Estimates for ideal, clean interfaces

According to surrogate r2SCAN+rVV10, yttrium dihydride (111) grown on copper aluminum disulfide (110) (remark: this method failed a lab check: work of separation) has a work of separation of 1.09 J/m².
According to surrogate r2SCAN+rVV10, molybdenum phosphide (0001) grown on dysprosium dihydride (111) has a work of separation of 2.91 J/m².
According to surrogate r2SCAN+rVV10, AuSn4(010) grown on sodium lutetium sulfide (0001) (remark: this method failed a lab check: work of separation) has a work of separation of 0.4 J/m².
At the surrogate r2SCAN+rVV10 level, CaTi2O4(010) grown on boron subphosphide (0001) (remark: this method failed a lab check: work of separation) shows a work of separation of 3.54 J/m².